Estimates for ideal, clean interfaces

[estimated r2SCAN+rVV10] Pm-3m Fe4N(100) on P4/mmm FePt(100): work of separation = 5.35 J/m²
[estimated r2SCAN+rVV10] K(110) on a TiSi2(010) (C49 type) substrate (remark: this method has passed no lab check, and failed one on pairs that react): work of separation = 0.97 J/m²